Learned estimates of DFT results for materials that may not exist (not simulated directly):

[ML-r2SCAN+rVV10] a-Bi0.76Ta0.14W0.1O1.79 (remark: a learned potential made the glass): mass density ρm = 8.30 g/cm3
[ML-r2SCAN+rVV10] amorphous Si75Zr25 oxynitride with 50% N (remark: a learned potential made the glass): mass density ρm = 3.49 g/cm3
[ML-r2SCAN+rVV10] a-Sc0.42Al0.4Si0.14Ti0.04O1.59 (remark: a learned potential made the glass): mass density ρm = 3.31 g/cm3
[ML-r2SCAN+rVV10] amorphous Ta41Ti25La18Hf16 oxide (remark: a learned potential made the glass): mass density ρm = 6.98 g/cm3
[ML-r2SCAN] amorphous B33Co63Ti4 alloy (remark: a learned potential made the glass): mass density ρm = 7.77 g/cm3
[ML-r2SCAN+rVV10] amorphous Zr31Al11Te58 (remark: a learned potential made the glass): mass density ρm = 5.44 g/cm3
[ML-r2SCAN+rVV10] amorphous Ge40Se44Sn16 (remark: a learned potential made the glass): mass density ρm = 5.17 g/cm3
[ML-r2SCAN+rVV10] a-S25Si15Te60 (remark: a learned potential made the glass): mass density ρm = 4.42 g/cm3
[ML-r2SCAN] amorphous Co67P24Ta9 alloy (remark: a learned potential made the glass): mass density ρm = 9.23 g/cm3
[ML-r2SCAN+rVV10] amorphous Nb6Te62Se32 (remark: a learned potential made the glass): mass density ρm = 5.33 g/cm3
[ML-r2SCAN+rVV10] a-Ge9S45Sb31Se15 (remark: a learned potential made the glass): mass density ρm = 4.09 g/cm3
[ML-r2SCAN+rVV10] amorphous Al40Zr26Hf18Y16 oxide (remark: a learned potential made the glass): mass density ρm = 5.50 g/cm3
[ML-r2SCAN+rVV10] a-As72S20Ti8 (remark: a learned potential made the glass): mass density ρm = 4.25 g/cm3
[ML-r2SCAN+rVV10] a-Si0.56Ca0.29Al0.15O1.635 (remark: a learned potential made the glass): mass density ρm = 2.65 g/cm3
[ML-r2SCAN] amorphous P60B24Nb16 (remark: a learned potential made the glass): mass density ρm = 4.41 g/cm3
[ML-r2SCAN] amorphous Si5Ta9Ti44Zr42 alloy (remark: a learned potential made the glass): mass density ρm = 6.48 g/cm3
[ML-r2SCAN+rVV10] amorphous Mo52Y48 oxynitride with 22% N (remark: a learned potential made the glass): mass density ρm = 5.51 g/cm3
[ML-r2SCAN+rVV10] a-S35Si39Te26 (remark: a learned potential made the glass): mass density ρm = 2.93 g/cm3
[ML-r2SCAN+rVV10] amorphous Sn57Zn23Mg20 oxide (remark: a learned potential made the glass): mass density ρm = 5.93 g/cm3
[ML-r2SCAN] amorphous Hf31Zr69 alloy (remark: a learned potential made the glass): mass density ρm = 8.70 g/cm3
[ML-r2SCAN+rVV10] a-Ge42Se16Si4Te38 (remark: a learned potential made the glass): mass density ρm = 5.12 g/cm3
[ML-r2SCAN+rVV10] amorphous Ge48Te43Se9 (remark: a learned potential made the glass): mass density ρm = 5.41 g/cm3
[ML-r2SCAN+rVV10] a-Zn0.35Sn0.29Al0.2Hf0.16O1.55 (remark: a learned potential made the glass): mass density ρm = 6.30 g/cm3
[ML-r2SCAN+rVV10] a-Ge15Se37Te48 (remark: a learned potential made the glass): mass density ρm = 5.00 g/cm3